# Values estimated by a neural network for possibly hypothetical materials

When a neutral I vacancy in Mn3Sb5O9I3 (P21212) (I-rich) is calculated with ML-r²SCAN+U, the defect formation energy is 2.76 eV.
When a neutral vacant hydrogen site (Va_H) in Hf₂CH (R-3m) (μ_H at the H-rich limit) is calculated with ML-r2SCAN, the defect formation energy is 1.48 eV.